Surrogate-model predictions

Task: estimate the ML-DFT-HSE06 result for the complex formed by Ge substituting for Si and H at an interstitial site in 4H-SiC (space group P63mc).
Answer: pairing energy (positive means attraction) for Ge_Si⁰ + H_i⁻ → (Ge_Si–H_i)⁻ -0.02 eV

Task: estimate the ML-predicted DFT-HSE06 result for the complex formed by Na substituting for Hf and Y substituting for Hf in monoclinic HfO2.
Answer: pairing energy (positive means attraction) for Na_Hf⁻ + Y_Hf⁻ → (Na_Hf–Y_Hf)²⁻ 0.18 eV

Q: What does surrogate DFT-HSE06 give for the complex formed by P substituting for Si and Cu at an interstitial site in quartz (SiO2) (space group P3221)?
A: The pairing energy (positive means attraction) for Fermi energy at the valence band edge is -2.03 eV.

Q: What does surrogate DFT-HSE06 give for the complex formed by Al substituting for In and Hf substituting for Zn in InGaZnO4 (space group P2/m) (an ordered alloy)?
A: The pairing energy (positive means attraction) for neutral pair from neutral constituents is 0.14 eV.

Q: What does ML-predicted DFT-HSE06 give for interstitial Li next to interstitial Na in diamond cubic Si (space group Fd-3m)?
A: The pairing energy (positive means attraction) for neutral pair from neutral constituents is 0 eV.

Q: What does ML-DFT-HSE06 give for Fe on Al's site next to Sc on Al's site in wurtzite AlN (space group P63mc)?
A: The pairing energy (positive means attraction) for Fe_Al⁺ + Sc_Al⁰ → (Fe_Al–Sc_Al)⁺ is 0.12 eV.

Task: estimate the surrogate DFT-HSE06 result for interstitial Cr next to interstitial H in wurtzite GaN (space group P63mc).
Answer: pairing energy (positive means attraction) for Cr_i⁺ + H_i⁺ → (Cr_i–H_i)²⁺ 0.1 eV

Task: estimate the ML-estimated DFT-HSE06 result for P on O's site next to Sb on Zr's site in monoclinic ZrO2 (space group P21/c).
Answer: pairing energy (positive means attraction) for P_O⁵⁺ + Sb_Zr⁺ → (P_O–Sb_Zr)⁶⁺ -0.43 eV